At the ML-HSE06 with spin–orbit coupling level, In0.3125Al0.6875Sb/In0.3125Al0.6875As0.9375P0.0625 on InP(110) (remark: this method failed a lab check) shows an electron barrier from the first layer into the second of 0.0 eV.

At the ML-r2SCAN with hybrid band edges level, amorphous Tm0.7Mg0.3O1.35 on a GaN substrate (remark: a learned potential made the glass; this method failed a lab check; 4f levels left out) shows an electron barrier of 1.3 eV.

At the ML-DFT-HSE06 level, the (001) BrErO3Se surface in #62 (from the bulk band edges) (remark: 4f levels left out) shows an ionization energy of 8.1 eV.

At the ML-r2SCAN+rVV10 with HSE06 band edges level, Fe (110)/1L PdSe2 (remark: this method failed a lab check) shows an electron barrier of 1.1 eV.

At the ML-r2SCAN+rVV10 level, a-Si–B–O–N (32.2 at.% Si, 5.2 at.% B, 43.2 at.% O and 19.4 at.% N) (remark: a learned potential made the glass) shows a Young's modulus of 105 GPa.

At the ML-DFT-r2SCAN level, Ga3Li3Sn in #115 shows an estimated band gap of 0.0 eV.

According to ML-DFT-r2SCAN, InAlP2 (110) covered by α-FeSi2 has an interface energy of 1.8 J/m².

According to ML-DFT-r2SCAN, Tl4Bi3SbSe8 in P21/m has an electronic permittivity by r2SCAN of 17.